{"formula": "Ca2Ga2HfMgO8(010)", "sg": "P2_1/c", "xc": "ML-r2SCAN", "IP [eV]": 6.25}
{"formula": "ZrNi3(10-10) contact to Ag3PS4(110)", "xc": "ML-r²SCAN+rVV10 with HSE06 band edges", "remark": "this method failed a lab check", "Schottky barrier to the conduction band [eV]": 1.17}
{"formula": "amorphous Si13Se59Te28", "xc": "ML-r²SCAN+D3", "remark": "a learned potential made the glass", "formation energy per atom [eV per atom]": -0.09}
{"formula": "a-Al2O3 covered by Rh", "xc": "ML-r2SCAN", "remark": "a learned potential made the glass", "unrelaxed work of separation [J m-2]": 1.39}
{"formula": "CoNi2Ti", "sg": "Amm2", "xc": "ML-r2SCAN", "bulk modulus K [GPa]": 201}
{"formula": "C3CdO8Zr", "sg": "P2_12_12_1", "case": "missing carbon atom (VC)", "xc": "ML-r²SCAN with HSE06 band edges", "remark": "further charges may be stable", "(+/0) thermodynamic transition level above the valence band edge [eV]": 1.47}
{"formula": "PtTe2/monolayer MoS2 contact", "xc": "ML-r²SCAN+rVV10 with HSE06 band edges", "remark": "this method failed a lab check", "Schottky barrier to the conduction band [eV]": 0.35}
{"formula": "Ga4Rh3Ru", "sg": "P4/mmm", "xc": "ML-r2SCAN", "bulk modulus K [GPa]": 213}
{"formula": "NiO8S2", "sg": "C2/m", "xc": "ML-r²SCAN+U", "estimated E_gap [eV]": 0.65}
{"formula": "RuAl(110)–NaTaO3(010) interface", "xc": "ML-r²SCAN+rVV10", "remark": "this method failed a lab check", "ideal work of separation (W_sep) [J m-2]": 0.69}
{"formula": "CdSe0.1875S0.8125/Al0.625Ga0.375As0.4375Sb0.5625 interface, pseudomorphic on InP(001)", "xc": "ML-HSE06 with spin–orbit coupling", "remark": "this method failed a lab check", "CBO (Al0.625Ga0.375As0.4375Sb0.5625 − CdS0.8125Se0.1875) [eV]": 1.13}
{"formula": "Ba3InO2", "sg": "P6_3/mmc", "xc": "ML-r2SCAN", "shear elastic modulus [GPa]": 17.3}